# Properties predicted by machine learning

compound  space group  functional  −ε′/ε″ (633 nm)
Ba2Ni2Rh intermetallic  P-3m1  ML-r2SCAN  0.06
SrLa2Au  P4mm  ML-r2SCAN  0.58
ScZnAlSn  Pmmm  ML-r2SCAN  0.13
La2Rh4GaAl3  P-4m2  ML-r2SCAN  0.11
SbS2Se6  C2/m  ML-r2SCAN+rVV10  0.05
CaMg2Au2 intermetallic  I4/mmm  ML-r2SCAN  1.35
Ni3Pd4Au intermetallic  P4/mmm  ML-r2SCAN  0.75
Ti5MoPt4 intermetallic  Cm  ML-r2SCAN  0.07
Hf4Ti8Nb15Cr3 intermetallic  R-3m  ML-r2SCAN  0.19
Sr2Ni3FeSb4  P-4m2  ML-r2SCAN  0.10
Cu2SiSe4  I-42m  ML-r2SCAN  0.13
ScNSi  P4/nmm  ML-r2SCAN  0.15
Sc3Ir2Mg3 intermetallic  P-62m  ML-r2SCAN  0.43
CaRh2SiSn  P-4m2  ML-r2SCAN  0.52
Ba4Mg6Sn3Pd2Au3  C2/m  ML-r2SCAN  0.12
AuGa4Hf  C2/m  ML-r2SCAN  0.14